Surrogate-model predictions

surrogate r²SCAN+rVV10 run on Nb3Te(100) [Pm-3n] covered by ZrSi2(010) [Cmcm] finished: work of separation = 4.38 J/m²
surrogate r²SCAN+rVV10 run on Ag2BaSnSe4(010) [I222] covered by Lu(10-10) [P63/mmc] (remark: this method failed a lab check: work of separation) finished: work of separation = 2.32 J/m²
surrogate r²SCAN+rVV10 run on P63/mmc Li3As(0001) on Immm CsS(010) finished: work of separation = 0.35 J/m²
surrogate r²SCAN+rVV10 run on CoAl(110) in contact with MnP-type NiSi(210) (remark: this method has passed no lab check, and failed one on pairs that react) finished: work of separation = 3.51 J/m²
surrogate r²SCAN+rVV10 run on SrCaSi(001) [Pnma] covered by SrMg2Sb2(0001) [P-3m1] finished: work of separation = 1.3 J/m²
surrogate r²SCAN+rVV10 run on V5Si3(100) [I4/mcm] covered by Re(0001) [P63/mmc] finished: work of separation = 5.1 J/m²
surrogate r²SCAN+rVV10 run on R-3m Bi3Se4(0001) on P4/nmm BaHBr(001) (remark: this method failed a lab check: work of separation) finished: work of separation = 0.21 J/m²
surrogate r²SCAN+rVV10 run on Fm-3m Co(100) on Fm-3m Ac(110) finished: work of separation = 2.49 J/m²
surrogate r²SCAN+rVV10 run on Ni2In3(0001) [P-3m1] covered by TbZn(111) [Pm-3m] finished: work of separation = 2.61 J/m²
surrogate r²SCAN+rVV10 run on Cr(111) [Im-3m] covered by Mo3Si(100) [Pm-3n] finished: work of separation = 4.41 J/m²
surrogate r²SCAN+rVV10 run on Cmcm SrSn(010) on I41/amd Sn(101) finished: work of separation = 0.96 J/m²
surrogate r²SCAN+rVV10 run on KLaTe2(0001) [R-3m] covered by Ba2ZnAs2(110) [Ibam] finished: work of separation = 0.63 J/m²
surrogate r²SCAN+rVV10 run on NiAl(110) [Pm-3m] covered by NbN(100) [Fm-3m] finished: work of separation = 2.02 J/m²
surrogate r²SCAN+rVV10 run on Pm(0001) [P63/mmc] covered by YGa2(10-11) [P6/mmm] finished: work of separation = 2.26 J/m²
surrogate r²SCAN+rVV10 run on V6C5(0001) [P3112] covered by TaN(10-10) [P-62m] finished: work of separation = 4.81 J/m²
surrogate r²SCAN+rVV10 run on LaLuO3(100) [Pnma] covered by CuI(110) [F-43m] finished: work of separation = 0.92 J/m²
surrogate r²SCAN+rVV10 run on In(101) in contact with YB-terminated aluminium diboride-type YB2(11−21) (remark: this method has passed no lab check, and failed one on pairs that react) finished: work of separation = 1.55 J/m²
surrogate r²SCAN+rVV10 run on C2/m Pt3Si(11-1) on Pm-3n Mo3Si(110) finished: work of separation = 4.83 J/m²
surrogate r²SCAN+rVV10 run on Sr2Nb2O7(010) [Cmc21] covered by Hf3Si2(110) [P4/mbm] (remark: this method failed a lab check: work of separation) finished: work of separation = 2.17 J/m²
surrogate r²SCAN+rVV10 run on KCl(100) [Fm-3m] covered by Ti5Si4(001) [P41212] (remark: this method failed a lab check: work of separation) finished: work of separation = 0.62 J/m²
surrogate r²SCAN+rVV10 run on Fd-3m LuIr2(100) on I4/mmm Hf3Te2(001) finished: work of separation = 1.57 J/m²
surrogate r²SCAN+rVV10 run on ZnTe(111)A [F-43m] covered by BaMg2P2(0001) [P-3m1] finished: work of separation = 0.93 J/m²
surrogate r²SCAN+rVV10 run on Pr2O2S(0001) [P-3m1] covered by Ti2O(01-11) [P-3m1] (remark: this method failed a lab check: work of separation) finished: work of separation = 1.61 J/m²
surrogate r²SCAN+rVV10 run on Ag2MoO4(110) [Fd-3m] covered by NdCd(110) [Pm-3m] (remark: this method failed a lab check: work of separation) finished: work of separation = 2.81 J/m²
surrogate r²SCAN+rVV10 run on La(001) in contact with CrB-type VB(101) (remark: this method has passed no lab check, and failed one on pairs that react) finished: work of separation = 2.8 J/m²
surrogate r²SCAN+rVV10 run on Im-3m Na(110) on P42/mnm TaO2(110) finished: work of separation = 1.05 J/m²
surrogate r²SCAN+rVV10 run on GdGaO3(001) [Pnma] covered by InGaSb2(100) [P-4m2] [zincblende (110)] finished: work of separation = 0.7 J/m²
surrogate r²SCAN+rVV10 run on CuInS2(110) [I-42d] covered by Ti8Se3(001) [C2/m] (remark: this method failed a lab check: work of separation) finished: work of separation = 2.3 J/m²
surrogate r²SCAN+rVV10 run on Nb3Pt(111) [Pm-3n] covered by HoTl(100) [Pm-3m] finished: work of separation = 3.63 J/m²
surrogate r²SCAN+rVV10 run on Fd-3m Ge(100) on Pnma Sb2Se3(101) finished: work of separation = 1.03 J/m²
surrogate r²SCAN+rVV10 run on LuNiSb(110) [F-43m] covered by RbH(110) [Fm-3m] finished: work of separation = 1.27 J/m²
surrogate r²SCAN+rVV10 run on Fm-3m LaMg3(100) on Pm-3m YMg(100) finished: work of separation = 2.24 J/m²